Estimates, from a fitted model

Columns: ML-estimated heat of formation [eV/atom]; ML-estimated Hill shear modulus [gigapascals]
Rh3P: -0.55, 78
MgH4(IO)2: -1.18, 9
CoPt2: -0.09, 90
Pt2N: 0.30, 67
Cr2Cu2O5: -1.70, 67
AlBr7Te: -0.81, 4.9
Ta2Mn2O7: -2.77, 68
Sr3S2O9: -2.65, 30
BaAs6: -0.39, 15
Cu2AsHSe5: -0.12, 16
Al3Au: -0.31, 43
Co0.2Ga0.8O2: -1.70, 64
RbMnSe2Br7: -0.81, 6.3
YbMn2Zn9Si17: -0.14, 59
LaSi6: -0.20, 50
SnI: -0.37, 9